Compound; Space group; Case; Theory; Remark; Result
Ca2FeO2Cl2; I4/mmm; -; ML-r2SCAN+U; without LO-TO splitting; highest Γ-point phonon frequency 539 cm⁻¹
amorphous Ga69Sn22In9 oxide; -; -; ML-r²SCAN; a learned potential made the glass; εs 12.7
I-4m2 KGa3(112)/C2 BaTi2O5(10-1); -; -; ML-r2SCAN+rVV10 with HSE06 band edges; -; valence band offset of KGa3 with respect to BaTi2O5 3.29 eV
a-Pb0.52Ta0.48O1.72; -; -; ML-r2SCAN+rVV10; a learned potential made the glass; density 8.14 g/cc
(0 1 0) Ga2Si2O7 surface; C2/c; -; ML-r2SCAN+rVV10; -; ionization energy 8.08 eV
GeTa2Te4; P2/m; (001) surface; ML-r2SCAN+rVV10; -; E_vac − EF 4.66 eV
LaGa0.75Lu0.25O3/La0.5Y0.5ScO3 on K0.5Ag0.5TaO3(001); -; -; an ML model of a dielectric-dependent hybrid with spin–orbit coupling; this method failed a lab check; conduction band offset of La0.5Y0.5ScO3 with respect to LaGa0.75Lu0.25O3 0.12 eV
ordered Ge0.4375Si0.5625; Pm; B_{Ge}; ML-HSE; further charges may be stable; E(0/-) - E_VBM 0.01 eV
Cd28O5S23; P-4m2; -; ML-HSE; without LO-TO splitting; highest Γ-point phonon frequency 428 cm⁻¹
Au31AgCu2BaS18; P-1; Cr_{Au}; ML-r2SCAN with HSE06 band edges; further charges may be stable; E(+/0) - E_VBM 0.78 eV
FrGe; C2/c; -; ML-r2SCAN+rVV10; -; B0 13.8 GPa
AgCu3V3Zr9Se20; C2/m; -; ML-HSE; -; estimated Eg 0.00 eV
a-Hf0.53Si0.25La0.22O1.89; -; -; ML-r2SCAN+rVV10; a learned potential made the glass; E 106 GPa
InGaP2(001)/ZrIr2 interface; -; -; ML-r2SCAN with HSE06 band edges; this method failed a lab check; Schottky barrier to the conduction band 0.63 eV
amorphous SiO2/HfO2 gate stack with 75% Sm–25% Ce oxide dipole layer; -; -; ML-r²SCAN; "a learned potential made the glass; this method failed a lab check; the HfO2 is largely crystalline"; gate threshold voltage shift -0.492 V
amorphous Si75Al22Ti3 oxynitride with 38% N; -; -; ML-r²SCAN; a learned potential made the glass; per-atom formation energy -2.16 eV/atom
BiScO4; I41/a; -; ML-r²SCAN; -; electron effective mass m* 0.40 m₀
ZrIr4Zn3; P4/mmm; -; ML-r²SCAN; -; estimated Eg 0.00 eV
TiC(100)/1L ZrS2 contact; -; -; ML-r2SCAN+rVV10; -; rigid work of separation 0.63 J m⁻²
ZnO(10-10)/Ta2Ni interface; -; -; ML-r²SCAN; -; interface energy per unit area -0.26 J m⁻²
InLiSeS; C2/m; -; ML-r2SCAN+rVV10; without LO-TO splitting; highest Γ-point phonon frequency 394 cm⁻¹
InSbTeSe2; R3m; (11-20) surface; ML-r²SCAN; -; surface energy γ 0.37 J m⁻²
amorphous Sn47Si41Zn7Sb5 oxide; -; -; ML-r2SCAN+rVV10; a learned potential made the glass; E 85 GPa
Zn3Cu8Sr3; I4mm; -; ML-GGA-PBEsol; -; B0 66 GPa